# Neural-network predictions

Within ML-HSE06 on a learned potential's paths, Sn_i diffusion in orthorhombic BaSn2O3 (Imma, No. 74) (ion charge: 2, path: the easiest) is found to have a diffusion barrier of 0.37 eV.